Estimated by a model fitted to DFT

Formula, Symmetry, System, Functional, Remark, Result
α-Al2O3, R-3c, Be on Al's site next to interstitial Fe, ML-estimated HSE06, -, pairing energy (> 0 is attractive) for Be_Al⁻¹ + Fe_i⁰ ⇌ (Be_Al–Fe_i)⁻¹ 0.46 eV
alpha-quartz O2Si, -, Ag_Si-Li_i complex, surrogate HSE06, shallow levels aren't counted, (-1/-2) thermodynamic transition level above the valence band edge 3.89 eV
monoclinic O2Zr, P21/c, In_Zr-Y_Zr complex, estimated HSE06, -, pairing energy (> 0 is attractive) for Fermi level at the host's own trapped hole's level 0.78 eV
WC-type NTa, P-6m2, migration of the Ga_N–V_N pair, ML-estimated r²SCAN, -, migration barrier 4.99 eV